Learned estimates of DFT results for possibly hypothetical materials:

| Formula | Space group | System | Method | Remark | Result |
|---|---|---|---|---|---|
| fcc Pd(110)/rhombohedral KSmS2(0001) interface, fit 2 | - | - | ML-r2SCAN+rVV10 with HSE06 band edges | this method failed a lab check; 4f levels left out | electron barrier 2.4 eV |
| In0.25Al0.6875Ga0.0625As0.4375P0.5625/In0.125Ga0.875As heterojunction, pseudomorphic on GaP(001) | - | - | ML-HSE06+SOC | this method failed a lab check | electron barrier from the first layer into the second 0.2 eV |
| ZrO2 | Pbca | C on O's site, in the growth that favours it most | ML-r2SCAN with HSE06 band edges | further charges may be stable | formation energy with Fermi level in mid gap 3.6 eV |
| Zr0.71Te0.18Ti0.11O2 glass | - | - | ML-r2SCAN+rVV10 | a learned potential made the glass | density 5.3 g/cm³ |
| BaSi/β-Ga2O3(100) contact | - | - | ML-r2SCAN with HSE06 band edges | this method failed a lab check | electron barrier 0.0 eV |
| Al2O3-La2O3-SiO2 glass (20.8 mol% La2O3 and 11.3 mol% SiO2, balance Al2O3) | - | - | ML-r2SCAN+rVV10 | a learned potential made the glass | density 4.0 g/cm³ |
| K0.5Ag0.5NbO3/KTa0.75Sb0.25O3 heterojunction, pseudomorphic on Sr0.5Pb0.5TiO3(001) | - | - | an ML model of a dielectric-dependent hybrid+SOC | this method failed a lab check | hole barrier from the first layer into the second 0.9 eV |
| Rh(001) on a GaPO4(01−12) substrate | - | - | ML-r2SCAN+rVV10 with HSE06 band edges | - | electron barrier 2.7 eV |
| monoclinic Ag1 Ba1 S4 Ta1 | #11 | point defect Br_S | ML-r2SCAN+rVV10 with HSE06 band edges | further charges may be stable | transition level above valence band (+1/0) 2.1 eV |
| Mo(110) on a NaCl(001) substrate | - | - | ML-r2SCAN+rVV10 with HSE06 band edges | - | electron barrier 2.2 eV |
| In0.1875Al0.1875Ga0.625N/Cd0.1875Zn0.8125O heterojunction, pseudomorphic on In0.375Ga0.625N(0001) | - | - | ML-HSE06+SOC | this method failed a lab check | electron barrier from the first layer into the second -0.5 eV |
| β-Al0.5In0.25Ga1.25O3/β-AlGaO3 heterojunction, pseudomorphic on β-In0.25Ga1.75O3(010) | - | - | an ML model of a dielectric-dependent hybrid+SOC | this method failed a lab check | hole barrier from the first layer into the second 0.1 eV |
| triclinic In1 Mn2 S7 Zn6 | #1 | - | ML-r2SCAN+rVV10 | - | mean lattice thermal conductivity with one isotope of each element at 300 K by the Boltzmann equation in r2SCAN 6 W/(m K) |
| Al3Sc(111) on a LiCl(001) substrate | - | - | ML-r2SCAN+rVV10 with HSE06 band edges | - | electron barrier 3.8 eV |
| Co2Pt3O8 | C2/m | - | ML-r2SCAN+U | - | energy of formation -0.8 eV/atom |
| monoclinic Bi1 In2 Pd1 Te6 | #11 | - | ML-HSE06 | - | estimated band gap 0.0 eV |